# Neural-network predictions for real and hypothetical materials

According to ML-r²SCAN+rVV10 with HSE06 band edges, Sn(100) on La-ended La2SiO5(010) (X1 oxyorthosilicate structure) has an electron barrier of 2.42 eV.
At the ML-r²SCAN+rVV10 with HSE06 band edges level, B-type pentoxide-type Ta2O5 (110) with a Ni (111) overlayer shows an electron barrier of 1.87 eV.
At the ML-r²SCAN+rVV10 with HSE06 band edges level, B-type pentoxide-type Ta2O5 (110) with an Au (001) overlayer shows an electron barrier of 2.53 eV.
According to ML-r²SCAN+rVV10 with HSE06 band edges, Pd(001) on Hf-ended SrHfO3(101) (orthorhombic perovskite structure) has an electron barrier of 3.25 eV.
According to ML-r²SCAN+rVV10 with HSE06 band edges, Cu(111) on ZnWO4(010) (wolframite structure) has an electron barrier of 0.67 eV.
At the ML-r²SCAN+rVV10 with HSE06 band edges level, Ga2O3 (11−20) (corundum type) with a Ta (110) overlayer shows an electron barrier of 0.28 eV.
According to ML-r²SCAN+rVV10 with HSE06 band edges, orthorhombic perovskite-type LaScO3 (100) with a Mg (0001) overlayer has an electron barrier of 1.45 eV.
At the ML-r²SCAN+rVV10 with HSE06 band edges level, X1 oxyorthosilicate-type La2SiO5 (−101) with an Ag (001) overlayer shows an electron barrier of 2.81 eV.
According to ML-r²SCAN+rVV10 with HSE06 band edges, Mo(110) on CeO2(110) (fluorite structure) has an electron barrier of 0.57 eV.
At the ML-r²SCAN+rVV10 with HSE06 band edges level, β-YF3-type YF3 (111) with a Bi (0001) overlayer shows an electron barrier of 4.25 eV.
At the ML-r²SCAN+rVV10 with HSE06 band edges level, rock salt-type KBr (001) with a Cr (110) overlayer shows an electron barrier of 1.41 eV.
According to ML-r²SCAN+rVV10 with HSE06 band edges, Mg(0001) on SiC(110) (zinc blende structure) has an electron barrier of 0.55 eV.
At the ML-r²SCAN+rVV10 with HSE06 band edges level, Ta(110) on Si2N2O(110) (sinoite structure) shows an electron barrier of 3.62 eV.
According to ML-r²SCAN+rVV10 with HSE06 band edges, W(110) on SnO(001) (litharge structure) has an electron barrier of -0.08 eV.
At the ML-r²SCAN+rVV10 with HSE06 band edges level, Hf-terminated orthorhombic perovskite-type SrHfO3 (010) with a Ti (0001) overlayer shows an electron barrier of 1.45 eV.
According to ML-r²SCAN+rVV10 with HSE06 band edges, scheelite-type HfGeO4 (001) with a Mo (110) overlayer has an electron barrier of 1.95 eV.